Output of a DFT surrogate for possibly hypothetical materials (not first-principles results)

Pb(111)–Bi2Se3 monolayer interface by ML-r2SCAN+rVV10 with HSE06 band edges (remark: this method failed a lab check) => electron injection barrier -0.84 eV
LuRu (space group Pm-3m), (111) surface by ML-r2SCAN => surface energy γ 2.02 J m-2
orthorhombic NiSc3As4 (space group Cmmm, orthorhombic) by ML-r2SCAN => plasma energy 3.14 eV
Cu3VS4(110) grown on Y2O3(110) by ML-r2SCAN+rVV10 (remark: this method failed a lab check) => work of separation W_sep 1.13 J m-2
orthorhombic CsNdCd4Hg3Se9 (space group Cmcm, orthorhombic) by ML-HSE06 (remark: 4f levels left out) => estimated band gap 1.63 eV
triclinic MgIn2VO6 (space group P1, triclinic), (011) surface by an ML model of the study of adsorption in HSE06 (starting from r2SCAN's structures) => ΔE_ads(H2O) at the HSE06 level -0.91 eV
BeO(11-20) grown on Ru(0001), fit 4 by ML-r2SCAN+rVV10 (remark: this method failed a lab check) => work of separation W_sep 1.32 J m-2
cubic LiSr2(CN2)Br3 (space group Fd-3m, cubic), (100) surface by ML-r2SCAN => surface energy γ 0.33 J m-2
non-crystalline Mg0.62Hf0.38O1.38 by ML-r2SCAN with HSE06's shift (remark: a learned potential made the glass; this method failed a lab check) => estimated Tauc band gap 5.40 eV
cubic BiAl31N32 (space group P-43m, cubic) by ML-r2SCAN (remark: without LO-TO splitting) => highest Γ-point phonon frequency 833 1/cm
non-crystalline Al0.52Si0.33Y0.15O1.665 by ML-r2SCAN+rVV10 (remark: a learned potential made the glass) => gravimetric density 3.19 g/cc
rhombohedral CrV11N12 (space group R32, rhombohedral), (10-10) surface by ML-PBEsol => electron work function 4.40 eV
orthorhombic Cs3Rh2O4 (space group Cmcm, orthorhombic) by ML-PBE0 => static k value 11.9
non-crystalline Zn0.65Ga0.28Al0.07O1.175 by ML-r2SCAN+rVV10 (remark: a learned potential made the glass) => tensile modulus 94 GPa
monoclinic Sr9Zn3Sb3As5 (space group P21/m, monoclinic) by ML-r2SCAN+rVV10 => electron effective mass m* 0.66 m_0
KMg2ScS4 (space group P-3m1) by ML-r2SCAN => ε_∞ (r2SCAN) 4.75